Properties predicted by machine learning for possibly hypothetical materials (not calculations).

ML-HSE06 on a learned potential's paths predicts that Tiᵢ diffusion in O₆Pd₂Ti (space group P1, No. 1) (ion charge: 2, path: the easiest) has a migration barrier of 1.69 eV.
ML-r2SCAN+rVV10 gives amorphous In63Sn31Ga6 oxide (remark: a learned potential made the glass) a Young's modulus of 114 GPa.
ML-r2SCANh gives In₂SiTe (space group I4̄2d, No. 122) an electronic permittivity of 11.1.
ML-HSE06 hybrid DFT predicts that Zn on In's site in InPO4 (space group Cmcm) (remark: further charges may be stable) has a transition level above valence band (0/-1) of 0.66 eV.